Estimates, from a fitted model

Re: ML-estimated workfunction of Y0.88Ho1.12C
It's 3.1 eV.
The accepted ML-estimated photoelectric work function of Sr0.9La0.1B6 is 2.7 eV.